Machine-learning estimates, not calculations

1. diamond cubic Si (Fd-3m), vacancy of Si next to interstitial Na: surrogate HSE06 hybrid DFT (remark: shallow levels aren't counted) acceptor ionization energy (0/-) 0.69 eV
2. GaP, Nb(Ga)-Ta(Ga): surrogate HSE06 hybrid DFT pair binding energy ((Nb(Ga)-Ta(Ga))• from Nb(Ga)× + Ta(Ga)•, positive if bound) 0.35 eV